crystal & space group & method & result \\
\hline
NaHoS2 & R-3m & ML-r2SCAN+rVV10 & electron effective mass in the ab plane 0.5 m0 \\
orthorhombic LaNaZnP₂ & Cmc2₁ & ML-DFT (r2SCAN) & predicted volume deformation potential of the band gap aV 1.5 eV \\
tetragonal MnW₄Cr & P4/mmm & ML-DFT (r2SCAN) & imaginary part of the interband dielectric function at 0.75 eV 54 \\
triclinic Al₁₁Nb₃O₂₄ & P1 & ML-DFT (r2SCAN) & predicted minimum vertical gap between the valence and conduction bands 3.4 eV \\